The accepted ML-estimated fundamental gap of BeGe0.99Si0.01N2 is 4.6 electronvolts.
The accepted ML-estimated direct gap of As4Sn3 is 0.8 eV.
The accepted ML-estimated atomic volume Ω of ZrNa2Si4 is 21 Å^3.
The accepted ML-estimated fundamental gap of Cs3Zn2Br7 is 5.3 electronvolts.